Output of a DFT surrogate (not first-principles results)

ML-r2SCAN+rVV10 run on non-crystalline As12Ge48P33Se7 (remark: a learned potential made the glass) finished: modulus of elasticity in tension = 58 GPa
ML-r²SCAN run on LaDyAl2O6 in R32, (10-14) surface finished: γ_surf = 1.58 J/m²
ML-HSE run on monoclinic ScRhOSe2 in C2/m finished: CBM effective mass = 0.74 m0
ML-r²SCAN run on hexagonal Sr5Al3(10-12) surface in P63/mcm finished: E_vac − E_F = 2.73 eV
an ML model of the study of adsorption in HSE06+D4 (starting from r2SCAN's structures) run on monoclinic CoPt(001) surface in P2/m finished: adsorption energy of sulfur from HSE06 with the D4 dispersion correction = -1.39 eV
ML-r²SCAN run on orthorhombic Gd2Zr2Ti6Sn2O21(110) surface in C2221, from the bulk band edges finished: VBM depth below vacuum = 5.59 eV
ML-r2SCAN+U+rVV10 run on tetragonal Cs3MnCl5 in I4/mcm finished: hole effective mass m_p* = 7.4 m0
ML-r²SCAN run on tetragonal Ir2NiPt in P4/mmm finished: enthalpy of formation = 0.03 eV/atom